Surrogate-model predictions

Compound & Space group & Case & Method & Remark & Result \\
\hline
rhombohedral LaAlO3 & - & one Si atom in place of a host Al atom in the first coordination shell of the Se_O substitutional defect & surrogate HSE06 & - & neutral complex dissociation energy 0.19 eV \\
3C-SiC & - & mobile interstitial In with charge +1 & surrogate HSE06 & - & kinetic barrier to long-range diffusion 2.09 eV \\
germanium & - & S on Ge's site next to interstitial Fe & surrogate HSE06 & - & energy lowering upon pairing, S_Ge(0) + Fe_i(0) → S_Ge–Fe_i(0) 0.87 eV \\
monoclinic Ga2O3 & - & extra, interstitial Cr atom beside P at a Ga site & ML-predicted HSE06 & - & binding energy (positive if they attract) (Fermi level at mid-gap) -1.05 eV \\
wurtzite AlN & - & Sc_Al-Fe_i pair & estimated HSE06 & shallow levels aren't counted & transition level for +2/+1 relative to the VBM 1.19 eV \\
argutite (GeO2) & - & Nb_Ge-V_O complex & ML-predicted HSE06 & - & energy gain upon Nb_Ge(+1) + v_O(0) + e⁻ → Nb_Ge–v_O(0) 0.36 eV \\
baddeleyite-type HfO2 & - & Cr atom at an interstitial site beside La at a Hf site & surrogate HSE06 & - & binding energy with the Fermi level at the host's own trapped hole's level 0.25 eV \\
MgO & Fm-3m & N_O-Li_i pair & ML-estimated HSE06 & - & pair binding energy at total charge +4 -0.83 eV \\